# Learned estimates of DFT results for materials that may not exist

[ML-r2SCAN+rVV10 with HSE06 band edges] Ag2Be2S5Sn (space group P1, triclinic), sulfur vacancy (remark: further charges may be stable): E(-/0) - E_VBM = 1.97 eV
[ML-hybrid DFT (HSE06)] monocalcium dialuminate (CaAl4O7) (space group C2/c, monoclinic), nitrogen incorporated on the oxygen sublattice (remark: further charges may be stable): E(-/0) - E_VBM = 2.32 eV
[ML-DD-RSH-CAM] Cu2HfTe3 (space group C2/m, monoclinic), hydrogen interstitial (remark: further charges may be stable): E(-/0) - E_VBM = 0.14 eV
[ML-hybrid DFT (HSE06)] Al2O11Si4 (space group P-1, triclinic), nitrogen incorporated on the oxygen sublattice (remark: further charges may be stable): E(-/0) - E_VBM = 2.27 eV
[ML-hybrid DFT (HSE06)] In2SeSi (space group I-42d, tetragonal), tin incorporated on the indium sublattice (remark: further charges may be stable): E(-/0) - E_VBM = 1.26 eV
[ML-hybrid DFT (HSE06)] Al3SbSeTe2 (space group Pca2_1, orthorhombic), antimony vacancy (remark: further charges may be stable): E(-/0) - E_VBM = 0.98 eV
[ML-DD-RSH-CAM] Fe3In3Mg12MoN16 (space group P2_1/c, monoclinic), nitrogen vacancy (remark: further charges may be stable): E(-/0) - E_VBM = 2.44 eV
[ML-r2SCAN with HSE06 band edges] sodium monophosphide (NaP) (space group P2_12_12_1, orthorhombic), carbon incorporated on the phosphorus sublattice (remark: further charges may be stable): E(-/0) - E_VBM = 0.85 eV
[ML-DD-RSH-CAM] ZrTiO4 (space group C2/m), interstitial H (remark: further charges may be stable): E(-/0) - E_VBM = 5.41 eV
[ML-hybrid DFT (HSE06)] Sr6Y2Ga4O15 (space group C2), Zr on Y's site (remark: further charges may be stable): E(-/0) - E_VBM = 4.94 eV
[ML-r2SCAN with HSE06 band edges] strontium trisulfide (SrS3) (space group P-42_1m, tetragonal), phosphorus incorporated on the sulfur sublattice (remark: further charges may be stable): E(-/0) - E_VBM = 1.12 eV
[ML-hybrid DFT (HSE06)] Mo2RuSe4 (space group P-1, triclinic), germanium incorporated on the selenium sublattice (remark: further charges may be stable): E(-/0) - E_VBM = 0.50 eV
[ML-r2SCAN with HSE06 band edges] Cu2SiTe3 (space group Cmc21), Si vacancy (remark: further charges may be stable): E(-/0) - E_VBM = 0.08 eV
[ML-r2SCAN+rVV10 with HSE06 band edges] AlCuS4Zr (space group P4_122, tetragonal), tin incorporated on the aluminum sublattice (remark: further charges may be stable): E(-/0) - E_VBM = 1.23 eV
[ML-DD-RSH-CAM] indium(II) selenide (InSe) (space group R3m, rhombohedral), nitrogen incorporated on the selenium sublattice (remark: further charges may be stable): E(-/0) - E_VBM = 0.59 eV
[ML-hybrid DFT (HSE06)] Ge5Si11 (space group P1), Ni on Ge's site (remark: further charges may be stable): E(-/0) - E_VBM = 0.49 eV